crystal  symmetry  case  theory  ionization potential [eV]
rhombohedral AuBiS2(10-14) surface  R-3m  from the bulk band edges  ML-hybrid DFT (HSE06)  5.51